CaP₂WO₈ (P1̄, triclinic) by ML-r2SCAN+U shifted to the HSE06 gap => Abbe number (ν_d) 28.9
Ba₂CrNpO₆ (Fm3̄m, cubic) by ML-r2SCAN+U shifted to the HSE06 gap => Abbe number (ν_d) 21.9
RbMn3O8 (C2/m) by ML-r2SCAN+U shifted to the HSE06 gap => Abbe number (ν_d) 8.6
Li2SO3 (P-1) by ML-r2SCAN+rVV10 shifted to the HSE06 gap => Abbe number (ν_d) 51.8
KSrBr₃ (Pnma, orthorhombic) by ML-r2SCAN+rVV10 shifted to the HSE06 gap => Abbe number (ν_d) 37.1
Na₂MnBr₂F₂ (Cmmm, orthorhombic) by ML-r2SCAN+U+rVV10 shifted to the HSE06 gap => Abbe number (ν_d) 39.8
LaBi₃O₄Cl₄ (Amm2, orthorhombic) by ML-r2SCAN+rVV10 shifted to the HSE06 gap => Abbe number (ν_d) 23.7
Ba₈Bi₁₄SeO₃₃ (Cm, monoclinic) by ML-r2SCAN shifted to the HSE06 gap => Abbe number (ν_d) 8.9
BaSrZrCu₂S₅ (P1, triclinic) by ML-r2SCAN+rVV10 shifted to the HSE06 gap => Abbe number (ν_d) 8.7
LiSnF₄ (P2₁/c, monoclinic) by ML-r2SCAN shifted to the HSE06 gap => Abbe number (ν_d) 32.3
KSrLaTi₂ReO₉ (P3m1, trigonal) by ML-r2SCAN+U shifted to the HSE06 gap => Abbe number (ν_d) 7.3
Tl₂STe₃O₁₂ (R3̄m, rhombohedral) by ML-r2SCAN shifted to the HSE06 gap => Abbe number (ν_d) 23.4
CsBePO₄ (Pna2₁, orthorhombic) by ML-r2SCAN shifted to the HSE06 gap => Abbe number (ν_d) 81
Ac₂TeSF₂ (P2₁2₁2₁, orthorhombic) by ML-r2SCAN shifted to the HSE06 gap => Abbe number (ν_d) 13.0
Ba₂NbO₃N (Immm, orthorhombic) by ML-r2SCAN shifted to the HSE06 gap => Abbe number (ν_d) 10.3
Ca₂CuSi₂O₇ (C2/c, monoclinic) by ML-r2SCAN shifted to the HSE06 gap => Abbe number (ν_d) 47.3
BaCrSn₂F₈ (P1̄, triclinic) by ML-r2SCAN+U+rVV10 shifted to the HSE06 gap => Abbe number (ν_d) 26.3
NiSe₃O₉ (Cc, monoclinic) by ML-r2SCAN+U shifted to the HSE06 gap => Abbe number (ν_d) 27.3
Fr₂AgBiF₆ (Fm3̄m, cubic) by ML-r2SCAN shifted to the HSE06 gap with spin–orbit coupling => Abbe number (ν_d) 28.3
C₆H₂₀AlN₄O₆ (P1̄, triclinic) by ML-r2SCAN+rVV10 shifted to the HSE06 gap => Abbe number (ν_d) 68
C₁₃H₁₂Cl₂CrN₃O₃ (P1̄, triclinic) by ML-r2SCAN+rVV10 shifted to the HSE06 gap => Abbe number (ν_d) 18.9
La₆Hf₃Ta₂Fe₅O₂₅ (P2₁, monoclinic) by ML-r2SCAN+U shifted to the HSE06 gap => Abbe number (ν_d) 24.3
C₁₂H₁₅SeO₅S (P2₁, monoclinic) by ML-r2SCAN+rVV10 shifted to the HSE06 gap => Abbe number (ν_d) 25.8
Li₂CrW(PO₄)₂(OH)₂ (P1̄, triclinic) by ML-r2SCAN+U shifted to the HSE06 gap => Abbe number (ν_d) 23.6